formula; symmetry; case; theory; remark; result
Ag1 Bi2 O5 Sb1; P4mm; -; ML-r²SCAN+rVV10; -; mean electron mass 0.47 electron masses
Tc5Mo2; R-3m; -; ML-DFT (r2SCAN); -; bulk modulus 300 GPa
Ac2Mg3P14; R-3; -; ML-hybrid DFT (HSE06); -; electronic permittivity 8.7
interface of Ba0.5Ca0.5Sn0.5Ti0.5O3 with KTa0.5Nb0.5O3 grown on BaSn0.25Ti0.75O3(001); -; -; an ML model of a dielectric-dependent hybrid with spin–orbit coupling; this method failed a lab check; hole barrier from the first layer into the second -0.32 eV
Be0.8Ho0.2O1.1/Si interface; -; -; ML-r²SCAN with hybrid band edges; "a learned potential made the glass; this method failed a lab check; 4f levels left out"; electron barrier 2.39 eV
Ni3 Rh1 Ti4; P31m; -; ML-DFT (r2SCAN); -; predicted band gap 0.00 eV
Ca2 Mn1 O6 Pb2; P1; neutral missing oxygen atom, μ_O at the O-rich limit; ML-r²SCAN+U; -; defect formation energy 3.09 eV
Si:H glass (66 at.% Si and 34 at.% H, 1.387 g/cc); -; -; ML-r²SCAN+rVV10; a learned potential made the glass; formation energy 0.21 eV/atom
Cd7 Mg1 Se8; F-43m; missing selenium atom, in the growth regime where the defect forms most readily; ML-r²SCAN with HSE06 band edges; further charges may be stable; formation energy with Fermi level in mid gap 1.13 eV
Rh; Fm-3m; dilute Si solute; ML-DFT (r2SCAN); -; heat of solution from its element -1.57 eV
Cr3 Os7 Tc2; P-6m2; (21-31) slab; ML-DFT (r2SCAN); -; surface energy 3.29 J/m²
Hg3 Mg1 S4; R3c; -; ML-hybrid DFT (HSE06); -; predicted band gap 1.15 eV
R-3m RbDyS2(0001)/Fd-3m Ge(110) junction; -; -; ML-r²SCAN+rVV10 with HSE06 band edges; 4f levels left out; valence offset (film less substrate) -0.45 eV
Rh2Sb5; R-3c; (10-14) surface; ML-DFT (r2SCAN); -; surface energy 0.78 J/m²
La3Sc3Sn4TeS; P-3m1; -; ML-r²SCAN+rVV10; -; shear modulus 36.9 GPa
S1 Se1 Sn1 Tl2; P21/m; -; ML-hybrid DFT (HSE06); -; predicted band gap 0.55 eV
Se3 Si2; Pnma; -; ML-r²SCAN+rVV10; -; predicted band gap 0.23 eV
amorphous Zr49Ni33Nb18 oxide; -; -; ML-r²SCAN with HSE06's shift; "a learned potential made the glass; this method failed a lab check"; predicted Tauc gap 4.31 eV
Au1 S1 Sc1 Se1; P3m1; -; ML-hybrid DFT (HSE06); -; electronic permittivity 8.4
Ba3Sr/HfO2 interface; -; -; ML-DFT (r2SCAN); "a learned potential made the glass; this method failed a lab check"; effective work function 3.25 eV
amorphous Al50La39Si11 oxynitride with 26% N; -; -; ML-r²SCAN with HSE06's shift; "a learned potential made the glass; this method failed a lab check"; predicted Tauc gap 4.24 eV
amorphous Sn50Ti29Sb21 oxide; -; -; ML-r²SCAN+rVV10; a learned potential made the glass; Young's modulus 118 GPa
Ba1 O8 P2 Pd1; C2/m; (001) slab; ML-DFT (r2SCAN); -; ionization potential 4.06 eV
Cd3 N1 Zr5; P63/mcm; (11-22) slab; an ML model of the study of adsorption in HSE06 (starting from r²SCAN+rVV10's structures); -; adsorption energy of CO by HSE06 -3.09 eV